Q: What does ML-DFT (r2SCAN) give for crystalline CuRh/a-Al₂O₃ (remark: a learned potential made the glass; this method failed a lab check)?
A: The effective work function is 5.01 eV.

Task: estimate the ML-DFT (r2SCAN) result for Pt₃Ir/a-HfO₂ (remark: a learned potential made the glass; this method failed a lab check).
Answer: effective work function 5.05 eV

Q: What does ML-DFT (r2SCAN) give for crystalline Ti₃NbN₄/a-SiO₂ (remark: a learned potential made the glass; this method failed a lab check)?
A: The effective work function is 3.53 eV.

Q: What does ML-DFT (r2SCAN) give for crystalline Ti₃ZrTa₄/a-ZrO₂ (remark: a learned potential made the glass; this method failed a lab check)?
A: The effective work function is 3.69 eV.

Q: What does ML-DFT (r2SCAN) give for PtW/a-HfSiO₄ (remark: a learned potential made the glass; this method failed a lab check)?
A: The effective work function is 4.77 eV.

Task: estimate the ML-DFT (r2SCAN) result for crystalline Ir₃Al/a-HfSiO₄ (remark: a learned potential made the glass; this method failed a lab check).
Answer: effective work function 5.01 eV

Task: estimate the ML-DFT (r2SCAN) result for ReRh on amorphous HfO2 (remark: a learned potential made the glass; this method failed a lab check).
Answer: effective work function 4.45 eV

Task: estimate the ML-DFT (r2SCAN) result for Tl₃Al/a-Al₂O₃ (remark: a learned potential made the glass; this method failed a lab check).
Answer: effective work function 3.71 eV

Task: estimate the ML-DFT (r2SCAN) result for Os₃Pt/a-Al₂O₃ (remark: a learned potential made the glass; this method failed a lab check).
Answer: effective work function 4.88 eV

Q: What does ML-DFT (r2SCAN) give for largely disordered AgZr on amorphous ZrO2 with 2 O/nm² between them (remark: a learned potential made the glass; this method failed a lab check)?
A: The effective work function is 3.55 eV.

Task: estimate the ML-DFT (r2SCAN) result for largely disordered AlPt/a-Al₂O₃, with 7 interfacial O atoms per nm² (remark: a learned potential made the glass; this method failed a lab check).
Answer: effective work function 4.72 eV

Q: What does ML-DFT (r2SCAN) give for Ru₃Tl/a-SiO₂ (remark: a learned potential made the glass; this method failed a lab check)?
A: The effective work function is 4.05 eV.

Task: estimate the ML-DFT (r2SCAN) result for CrY/a-HfO₂ (remark: a learned potential made the glass; this method failed a lab check).
Answer: effective work function 3.30 eV

Task: estimate the ML-DFT (r2SCAN) result for PdIr/a-HfSiO₄ (remark: a learned potential made the glass; this method failed a lab check).
Answer: effective work function 4.96 eV

Task: estimate the ML-DFT (r2SCAN) result for crystalline Rh/a-ZrO₂, with 4.5 interfacial O atoms per nm² (remark: a learned potential made the glass; this method failed a lab check).
Answer: effective work function 5.47 eV

Q: What does ML-DFT (r2SCAN) give for crystalline Zr3WC4 on amorphous Al2O3 (remark: a learned potential made the glass; this method failed a lab check)?
A: The effective work function is 3.83 eV.